Estimates for ideal, clean interfaces

orthorhombic LaFeO3 (100)/cubic InSb (110); estimated r²SCAN+rVV10; work of separation 0.74 J m⁻²
tetragonal Mo5Ge3 (110)/cubic Laves phase ScNi2 (110); estimated r²SCAN+rVV10; work of separation 4.24 J m⁻²